Estimates from a network trained on simulations for possibly hypothetical materials (not calculations).

Calculations on C6Na2Ta5 [R-3m] with ML-r²SCAN yield a solar absorptance of an opaque sample of 54.8 %. Calculations on Al2Ge2Pr [I4/mmm] with ML-r²SCAN yield a solar absorptance of an opaque sample of 39.6 %. With ML-r²SCAN, we obtain for Cu4La2MgSn3 [P-4m2] a solar absorptance of an opaque sample of 45.5 %. Calculations on Au3Ba2Ga4Pt [P-4m2] with ML-r²SCAN yield a solar absorptance of an opaque sample of 33.7 %. With ML-r²SCAN, we obtain for Fe2Au3In2 [C2/m] a solar absorptance of an opaque sample of 33.6 %. With ML-r²SCAN, we obtain for N4Si2Ti3 [C2/m] a solar absorptance of an opaque sample of 45.8 %. Calculations on AsZnIn [F-43m] with ML-r²SCAN yield a solar absorptance of an opaque sample of 44.9 %. Calculations on AsNbS4 [C2/m] with ML-r2SCAN+rVV10 yield a solar absorptance of an opaque sample of 60.2 %. Calculations on AlGa3La2Pt4 [P-4m2] with ML-r²SCAN yield a solar absorptance of an opaque sample of 37.8 %. Calculations on AlGa2Rh [R3m] with ML-r2SCAN+rVV10 yield a solar absorptance of an opaque sample of 41.3 %. With ML-r²SCAN, we obtain for Ca2YIr4Ga3 [P-4m2] a solar absorptance of an opaque sample of 44.8 %. With ML-r²SCAN, we obtain for Ca2PtZn7 [P-4m2] a solar absorptance of an opaque sample of 21.5 %. With ML-r²SCAN, we obtain for Al2Cu8Pd4SnV [Cmc2_1] a solar absorptance of an opaque sample of 36.1 %. Calculations on Cr3Mn2V3 [Pmmm] with ML-r²SCAN yield a solar absorptance of an opaque sample of 45.1 %. With ML-r²SCAN, we obtain for InRh3Sn2Y3 [Amm2] a solar absorptance of an opaque sample of 47.0 %. Calculations on AuPd8Sb2 [C2/m] with ML-r²SCAN yield a solar absorptance of an opaque sample of 36.3 %.